Estimates for ideal, clean interfaces

ML-predicted r²SCAN+rVV10 gives Pmmn CuTe(001) on C2/m CuAl(10-1) an ideal work of separation of 0.86 J/m².